Properties predicted by machine learning for materials that may not exist

Task: estimate the ML-r2SCAN meta-GGA result for a (100)-oriented surface of lanthanum scandium oxide in No. 11.
Answer: position of filled surface states above the valence band edge 0.195 eV

Q: What does ML-r2SCAN with HSE06 band edges give for hydrogen in an interstitial position (Hᵢ) in ZnWN₂ in No. 194 (at the defect's most favorable μ limit) (remark: further charges may be stable)?
A: The formation energy (charge +1, Fermi level at VBM) is 2.33 eV.